Cd(0001) on KTaO3(110) (cubic perovskite structure)
functional: ML-r2SCAN+rVV10
remark: this method failed a lab check
interface separation energy: 0.46 J/m2

film of Pb(001) on N-terminated tungsten carbide-type TaN(10−12)
functional: ML-r2SCAN+rVV10
remark: this method failed a lab check
interface separation energy: 0.86 J/m2

CuZn(110) on SrO-ended SrTiO3(001) (cubic perovskite structure)
functional: ML-r2SCAN+rVV10
remark: this method failed a lab check
interface separation energy: 0.81 J/m2

Pd(111) on Li2CO3(001) (zabuyelite structure)
functional: ML-r2SCAN+rVV10
remark: this method failed a lab check
interface separation energy: 0.53 J/m2

Pb(111) on MoO2(−101) (tugarinovite structure)
functional: ML-r2SCAN+rVV10
remark: this method failed a lab check
interface separation energy: 0.51 J/m2

film of La(001) on Mg-terminated KMgF3(001)
functional: ML-r2SCAN+rVV10
remark: this method failed a lab check
interface separation energy: 0.68 J/m2

film of Re(0001) on MoO2(100)
functional: ML-r2SCAN+rVV10
remark: this method failed a lab check
interface separation energy: 2.18 J/m2

film of TiAl(101) on ZrN(110)
functional: ML-r2SCAN+rVV10
remark: this method failed a lab check
interface separation energy: 3.36 J/m2

film of Ir(001) on AlPO4(10−12)
functional: ML-r2SCAN+rVV10
remark: this method failed a lab check
interface separation energy: 0.91 J/m2

Os(0001) on CoSi2(110) (fluorite structure)
functional: ML-r2SCAN+rVV10
remark: this method failed a lab check
interface separation energy: 4.78 J/m2

Ta(110) on YSi(111) (CrB structure)
functional: ML-r2SCAN+rVV10
remark: this method failed a lab check
interface separation energy: 3.24 J/m2

film of Bi(0001) on TeO2(100)
functional: ML-r2SCAN+rVV10
remark: this method failed a lab check
interface separation energy: 0.22 J/m2

film of Cu(111) on ReB2(10−10)
functional: ML-r2SCAN+rVV10
remark: this method failed a lab check
interface separation energy: 3.90 J/m2

In(101) on PbF2(110) (fluorite structure)
functional: ML-r2SCAN+rVV10
remark: this method failed a lab check
interface separation energy: 0.37 J/m2

Pb(001) on C(111) (diamond structure)
functional: ML-r2SCAN+rVV10
remark: this method failed a lab check
interface separation energy: 0.43 J/m2

film of Ir(111) on V2C(111)
functional: ML-r2SCAN+rVV10
remark: this method failed a lab check
interface separation energy: 4.52 J/m2

film of Ag(001) on NiSi(111)
functional: ML-r2SCAN+rVV10
remark: this method failed a lab check
interface separation energy: 2.21 J/m2

film of Pb(001) on MgF2(101)
functional: ML-r2SCAN+rVV10
remark: this method failed a lab check
interface separation energy: 0.27 J/m2

film of Pb(001) on diamond-type C(110)
functional: ML-r2SCAN+rVV10
remark: this method failed a lab check
interface separation energy: 1.89 J/m2

film of Rh(001) on Ta-terminated Ta2N(0001)
functional: ML-r2SCAN+rVV10
remark: this method failed a lab check
interface separation energy: 6.59 J/m2

film of Cr(110) on B-terminated NbB2(0001)
functional: ML-r2SCAN+rVV10
remark: this method failed a lab check
interface separation energy: 5.00 J/m2

film of Rh(111) on NaTaO3(120)
functional: ML-r2SCAN+rVV10
remark: this method failed a lab check
interface separation energy: 1.02 J/m2

film of Sc(0001) on GaN(10−10)
functional: ML-r2SCAN+rVV10
remark: this method failed a lab check
interface separation energy: 3.45 J/m2

film of Au(001) on Ga-terminated Ti2GaC(0001)
functional: ML-r2SCAN+rVV10
remark: this method failed a lab check
interface separation energy: 2.76 J/m2

film of Pb(111) on LaAlO3(10−10)
functional: ML-r2SCAN+rVV10
remark: this method failed a lab check
interface separation energy: 0.47 J/m2

film of TiN(001) on ZrSi2(001)
functional: ML-r2SCAN+rVV10
remark: this method failed a lab check
interface separation energy: 1.61 J/m2

Cu3Au(111) on Ta2O5(110) (B-type pentoxide structure)
functional: ML-r2SCAN+rVV10
remark: this method failed a lab check
interface separation energy: 0.95 J/m2

film of Al3Sc(111) on Ti2N(110)
functional: ML-r2SCAN+rVV10
remark: this method failed a lab check
interface separation energy: 2.78 J/m2

film of Pb(111) on NaF(110)
functional: ML-r2SCAN+rVV10
remark: this method failed a lab check
interface separation energy: 0.34 J/m2

film of Sn(100) on LaOBr(001)
functional: ML-r2SCAN+rVV10
remark: this method failed a lab check
interface separation energy: 0.26 J/m2

film of CuZn(110) on NaCl(110)
functional: ML-r2SCAN+rVV10
remark: this method failed a lab check
interface separation energy: 0.42 J/m2